{"formula": "monolayer ZrNCl on Os(0001)", "xc": "ML-r²SCAN+rVV10", "work of adhesion W_adh for rigid separation [J/m^2]": 0.4}